Crystal, Symmetry, Case, Theory, Remark, Trap level Et − Ev (+1/0) [eV]
YAsS3, Pnma, Mn on Y's site, ML-r2SCAN+rVV10 with HSE06 band edges, further charges may be stable, 0.43
magnesium germanium arsenide (MgGeAs2), "Pna21, #33", point defect V_As, ML-r2SCAN with HSE06 band edges, further charges may be stable, 0.34
BeSiAs2, "I-42d, #122", point defect Ga_Be, ML-hybrid DFT (HSE06), further charges may be stable, 1.62
KLiS, "Pnma, #62", point defect Li_i, ML-r2SCAN+rVV10 with HSE06 band edges, further charges may be stable, 3.95
Cu2CdGeSe2S2, "C2, #5", point defect Co_Ge, ML-hybrid DFT (HSE06), further charges may be stable, 0.01
K4ZnAs2, "R-3m, #166", point defect Y_K, ML-r2SCAN+rVV10 with HSE06 band edges, further charges may be stable, 1.27
AgMg2InS4, I-42m, Y on Mg's site, ML-DD-RSH-CAM, further charges may be stable, 3.39
Bi6HfO8(PO4)2, "C2, #5", point defect Fe_Hf, ML-hybrid DFT (HSE06), further charges may be stable, 0.19
YCuTeS, P21/c, Zn on Cu's site, ML-r2SCAN with HSE06 band edges, further charges may be stable, 1.09
MgCuP, "Pnma, #62", point defect Cu_i, ML-DD-RSH-CAM, further charges may be stable, 0.44
La3PbS2I2NO7, "C2/m, #12", point defect O_S, ML-r2SCAN with HSE06 band edges, further charges may be stable, 0.54
YCuO2, "P63/mmc, #194", point defect I_O, ML-r2SCAN with HSE06 band edges, further charges may be stable, 2.62
Ca2CuSbO5, "Pmmn, #59", point defect V_O, ML-r2SCAN with HSE06 band edges, further charges may be stable, 0.61
antifluorite beryllium carbide, -, point defect Li_i, ML-r2SCAN with HSE06 band edges, further charges may be stable, 1.87
spinel HgAl2Se4, -, point defect Se_i, ML-hybrid DFT (HSE06), further charges may be stable, 0.56
zinc orthostannate (Zn2SnO4), "Pnma, #62", point defect O_i, ML-r2SCAN with HSE06 band edges, further charges may be stable, 1.04
Cu2HgGeS4, "Pmn21, #31", point defect Fe_Cu, ML-hybrid DFT (HSE06), further charges may be stable, 1.10
silver indium selenide (AgInSe2), "I-42d, #122", point defect Sr_Ag, ML-r2SCAN+rVV10 with HSE06 band edges, further charges may be stable, 0.90
CdAuO2, "P-1, #2", point defect Tm_Au, ML-hybrid DFT (HSE06), further charges may be stable; 4f levels left out, 1.35
Al2SiO5, Pnnm, In on Si's site, ML-hybrid DFT (HSE06), further charges may be stable, 0.66
calcium hydride (CaH2), "Pnma, #62", point defect Tm_Ca, ML-r2SCAN with HSE06 band edges, further charges may be stable; 4f levels left out, 3.82
SrIn2P2, "P63/mmc, #194", point defect S_P, ML-DD-RSH-CAM, further charges may be stable, 0.99
Ca6YRh(BO3)6, "R-3, #148", point defect V_O, ML-r2SCAN with HSE06 band edges, further charges may be stable, 3.45
sodium selenide (Na2Se), "Fm-3m, #225", point defect F_Se, ML-r2SCAN+rVV10 with HSE06 band edges, further charges may be stable, 2.57
Ba7TiN6, "P3m1, #156", point defect H_i, ML-r2SCAN with HSE06 band edges, further charges may be stable, 1.47
CdSe, P63mc, Br on Se's site, ML-DD-RSH-CAM, further charges may be stable, 2.12
Mg9SiSb2N2, "P-3m1, #164", point defect La_Si, ML-hybrid DFT (HSE06), further charges may be stable, 0.58
Cs2RbPaO4, "P2/m, #10", point defect F_O, ML-hybrid DFT (HSE06), further charges may be stable, 3.63
AuAsS, "Pca21, #29", point defect Cl_S, ML-r2SCAN+rVV10 with HSE06 band edges, further charges may be stable, 0.52
Ca2P2S6, "P21/c, #14", point defect As_S, ML-r2SCAN with HSE06 band edges, further charges may be stable, 1.43
Dy3CuGeSe7, "P63, #173", vanadium substitutional on Dy, ML-r2SCAN with HSE06 band edges, further charges may be stable; 4f levels left out, 0.23
TlTaS3, "Pnma, #62", point defect H_i, ML-DD-RSH-CAM, further charges may be stable, 1.13